bcc Mo(100) deposited on cubic CoCr2O4(110) by ML-r2SCAN+rVV10 (remark: this method failed a lab check) → work of interfacial separation 2.81 J/m²
delafossite PtCoO2(11-20) deposited on hexagonal ZnO(10-10) by ML-r2SCAN+rVV10 with HSE06 band edges (remark: this method failed a lab check) → n-type SBH 0.54 eV
rhombohedral N2NbU (R-3m) by ML-r²SCAN → E_form -1.42 eV/atom
rhombohedral Al2O3(0001)/stannite Ag2ZnSnS4(001) interface by ML-r2SCAN+rVV10 with HSE06 band edges → valence band offset of the film with respect to the substrate -1.56 eV
amorphous Sn–Te–Se (15 at.% Sn, 9 at.% Te and 76 at.% Se) by ML-r²SCAN (remark: a learned potential made the glass) → static dielectric constant ε_0 12.9
monoclinic CeSe4Tl4 (C2/m) by ML-r2SCAN+rVV10 → E_form -0.93 eV/atom
monoclinic Na2U2O7 (SDU) (C2/m) by ML-HSE06 → estimated band gap 3.68 eV
Na4BeP2 (R-3m), Zr on Na's site by ML-r2SCAN with HSE06 band edges (remark: further charges may be stable) → charge-state transition level (0/-) referenced to the VBM 2.00 eV
NaSbO3/La0.5Bi0.5ScO3 on BaSn0.5Ge0.5O3(001) by an ML model of a dielectric-dependent hybrid + SOC (remark: this method failed a lab check) → conduction band offset of the second layer with respect to the first layer 2.25 eV
Br in the Ni matrix (T = 400 K) by ML-r²SCAN → segregation free energy at grain boundaries (ΔF_seg) -1.31 eV
rhombohedral B18N3Sc14Sn4 (R-3m) by ML-r²SCAN → elastic shear modulus 129 GPa
ZrAl3 on c-BN(110) by ML-r²SCAN → specific interface energy γ_i 3.34 J/m²
crystalline Be in contact with amorphous ZrO2 by ML-r²SCAN (remark: a learned potential made the glass; this method failed a lab check) → effective metal work function 3.92 eV
amorphous Mg–Te (39 at.% Mg and 61 at.% Te) by ML-r2SCAN with HSE06's shift (remark: a learned potential made the glass; this method failed a lab check) → estimated optical band gap E_g from the Tauc plot 1.99 eV
fcc Ag(100) deposited on cubic InSb(100) by ML-r2SCAN+rVV10 with HSE06 band edges (remark: this method failed a lab check) → n-type SBH -0.05 eV
amorphous SiZrAlOx (Si:Zr:Al = 79:12:9) by ML-r2SCAN with HSE06's shift (remark: a learned potential made the glass; this method failed a lab check) → estimated optical band gap E_g from the Tauc plot 6.02 eV
orthorhombic BaAl2S4 (barium thioaluminate) (Cccm) by ML-r2SCAN+rVV10 and HSE06 → static dielectric constant 7.4
monoclinic AgBiMg3S14Sc6 (Cc), strontium at the silver position (SrAg), under the most favorable growth conditions for the defect by ML-r2SCAN with HSE06 band edges (remark: further charges may be stable) → defect formation enthalpy with the Fermi energy at midgap 1.10 eV
CsCuSe2 (P21/c), Se on Cu's site by an ML model of the study of a defect (r2SCAN+rVV10, against HSE06's band edges) (remark: further charges may be stable) → E_form (mid-gap Fermi level, growth conditions favoring the defect) 1.08 eV
U2Ni (P6/mmm) by ML-r²SCAN → ρ(300 K) 68 μΩ·cm
Pt (platinum), sulfur dissolved at low concentration by ML-r²SCAN → solution energy E_sol (elemental solute reference) 1.76 eV
In0.5Al0.5As0.4375Sb0.5625/InAsP (12.5% P) heterostructure on a (001) InP substrate by ML-HSE06 + SOC (remark: this method failed a lab check) → conduction band offset of the second layer with respect to the first layer -0.93 eV
amorphous Sn53As37Zr10 oxide by ML-r2SCAN with HSE06's shift (remark: a learned potential made the glass; this method failed a lab check) → estimated optical band gap E_g from the Tauc plot 3.19 eV
Cr2In2BF11 (R-3m) by ML-r2SCAN+U → E_form -2.72 eV/atom
Zr5Si3 on AlGaAs2(110) by ML-r²SCAN → specific interface energy γ_i 0.48 J/m²
cubic AgIrSm2 (Fm-3m), (331)-oriented surface by ML-r²SCAN → surface energy γ 1.07 J/m²
triclinic C12H10Br2O3 (P-1), (10-1)-oriented surface, from the bulk band edges by ML-HSE06 → ionization potential (IP) 6.05 eV
hexagonal Nd(0001) deposited on chalcopyrite AgGaTe2(101) by ML-r2SCAN+rVV10 with HSE06 band edges (remark: this method failed a lab check; 4f levels left out) → n-type SBH 0.26 eV
InGaP (6.25% In)/In0.25Ga0.75As0.25P0.75 heterostructure on a (001) GaP substrate by ML-HSE06 + SOC (remark: this method failed a lab check) → conduction band offset of the second layer with respect to the first layer -0.08 eV
monoclinic GeIn2La2 (C2/c), (11-1)-oriented surface by ML-r²SCAN → workfunction 3.23 eV
K2CrO4 (Pbam) by ML-r²SCAN (remark: without LO-TO splitting) → highest optical phonon frequency at Γ 939 cm⁻¹
amorphous In–Ge–Te (28 at.% In, 33 at.% Ge and 39 at.% Te) by ML-r2SCAN with HSE06's shift (remark: a learned potential made the glass; this method failed a lab check) → estimated optical band gap E_g from the Tauc plot 0.28 eV